# Properties predicted by machine learning for possibly hypothetical materials (not calculations)

Compound & Method & Remark & Formation energy E$_f$ [eV per atom] \\
\hline
amorphous La51B49 oxide & ML-r2SCAN+rVV10 & a learned potential made the glass & -3.30 \\
amorphous Fe63Zr23C14 & ML-r2SCAN meta-GGA & a learned potential made the glass & 0.04 \\
melt-quenched amorphous Hf$_{0.16}$C$_{0.46}$H$_{0.38}$ (mass density 2.309 g cm⁻³) & ML-r2SCAN+rVV10 & a learned potential made the glass & -0.08 \\
melt-quenched amorphous GaSiO$_x$N$_y$ (Ga:Si = 68:32, O:N = 87:13) & ML-r2SCAN+rVV10 & a learned potential made the glass & -2.10 \\
melt-quenched amorphous Zn$_{0.51}$In$_{0.39}$Ge$_{0.1}$O$_{1.295}$ & ML-r2SCAN+rVV10 & a learned potential made the glass & -1.67 \\
melt-quenched amorphous La$_{0.43}$Bi$_{0.24}$Pb$_{0.17}$Zn$_{0.16}$O$_{1.335}$ & ML-r2SCAN+rVV10 & a learned potential made the glass & -2.40 \\
amorphous Al78Ti22 oxide & ML-r2SCAN+rVV10 & a learned potential made the glass & -3.25 \\
melt-quenched amorphous Al$_{0.75}$Zr$_{0.17}$Ti$_{0.08}$O$_{1.625}$ & ML-r2SCAN+rVV10 & a learned potential made the glass & -3.31 \\